Surrogate-model predictions (not simulated directly)

ML-r2SCAN run on interface between Ba3Pt and HfSiO4 (remark: a learned potential made the glass; this method failed a lab check) finished: effective work function = 3.6 eV
ML-r2SCAN run on interface between W3Sb and HfSiO4 (remark: a learned potential made the glass; this method failed a lab check) finished: effective work function = 4.6 eV
ML-DD-RSH-CAM run on magnesium manganese sulfide Mg6MnS8 [No. 225], N at the Mn position (remark: further charges may be stable) finished: transition level above valence band (0/-1) = 1.8 eV
ML-r2SCAN run on TiIr on GaP(110) finished: interface energy = 0.6 J/m²